| Crystal | Space group | Functional | Predicted band gap with spin-orbit coupling [eV] |
|---|---|---|---|
| PdV | Cmcm | ML-r2SCAN | 0.0 |
| La6Rh5Mn | Cmmm | ML-r2SCAN | 0.0 |